# Machine-learning estimates for materials that may not exist

Fe(BF4)2 in C2/m, no. 12, (100) slab by an ML model of the study of adsorption in HSE06+D4 (starting from r2SCAN's structures) -> HSE06-D4 Ead of H 0.77 eV
amorphous niobium zirconium oxide (Nb0.52Zr0.48O2.26) by ML-r2SCAN meta-GGA (remark: a learned potential made the glass) -> low-frequency dielectric constant 23.5